Learned estimates of DFT results for known or invented materials (not simulated directly):

ML-r²SCAN gives double perovskite CdSr₂TeO₆ a mean electron mass of 0.38 m_e.
ML-r2SCAN+rVV10 predicts that orthorhombic C₈H₈O₄W [Aea2] has a mean electron mass of 4.8 m_e.